# A fitted model's guesses for known or invented materials (not first-principles results)

[ML-r2SCAN] orthorhombic Sc2SnO5 in Imm2, No. 44: electronic contribution to the dielectric constant = 3.85
[ML-HSEsol] monoclinic AgAuBr2 in C2/c, No. 15: electronic contribution to the dielectric constant = 4.59
[ML-r²SCAN and r²SCAN+rVV10] Zn3Te2S in P-3: electronic contribution to the dielectric constant = 7.27
[ML-r²SCAN+U and HSE06] CrMoO4F in P4/nmm: electronic contribution to the dielectric constant = 3.63
[ML-HSE06] Ca2Ag2SiO5 in C2: electronic contribution to the dielectric constant = 3.63
[ML-r2SCAN] tetragonal LiSbTe2 in I41/amd, No. 141: electronic contribution to the dielectric constant = 29.4
[ML-r2SCAN] tetragonal Ag2CuPS4 in I-4, No. 82: r2SCAN electronic dielectric constant = 7.34
[ML-HSE06] triclinic Ba2Cu[B(OH)4]2(OH)4 in P-1, No. 2: electronic contribution to the dielectric constant = 2.58
[ML-r2SCAN] monoclinic HgMn2Te3 in Cc, No. 9: electronic contribution to the dielectric constant = 8.4
[ML-r2SCAN] orthorhombic OsSiAsP in Pnma, No. 62: electronic contribution to the dielectric constant = 16.4
[ML-HSE06] orthorhombic KGaBr4 in Pnma, No. 62: electronic contribution to the dielectric constant = 2.86
[ML-HSE06] KMo2(PO4)3 in Pbcn: electronic contribution to the dielectric constant = 3.12
[ML-HSE06] SrVOF5 in Pbcm: electronic contribution to the dielectric constant = 2.42
[ML-HSE06] rhombohedral La2CuO2Br in R-3m, No. 166: electronic contribution to the dielectric constant = 4.93
[ML-r2SCAN] monoclinic BSb3Te6 in Cc, No. 9: r2SCAN electronic dielectric constant = 20.1
[ML-HSE06] KCu3Te2 in R-3m: electronic contribution to the dielectric constant = 7.55
[ML-r2SCAN] triclinic BeIn2SiS4 in P-1, No. 2: r2SCAN electronic dielectric constant = 7.38
[ML-HSE06] orthorhombic YHfTaO6 in P212121, No. 19: electronic contribution to the dielectric constant = 4.16
[ML-r2SCAN] orthorhombic P3O7 in Pnma, No. 62: r2SCAN electronic dielectric constant = 2.60
[ML-HSE06] LiVF4·H2O in Pnma: electronic contribution to the dielectric constant = 2.22
[ML-HSE06] monoclinic SrCoTa2O7 in P21/c, No. 14: electronic contribution to the dielectric constant = 4.35
[ML-r²SCANh] orthorhombic La4Ta2O11 in Pca21, No. 29: electronic contribution to the dielectric constant = 4.17
[ML-r2SCAN] monoclinic Pd2SiY2O7 in C2/m, No. 12: r2SCAN electronic dielectric constant = 5.06
[ML-r2SCAN] monoclinic Cs11La13C2S23 in Pm, No. 6: r2SCAN electronic dielectric constant = 4.86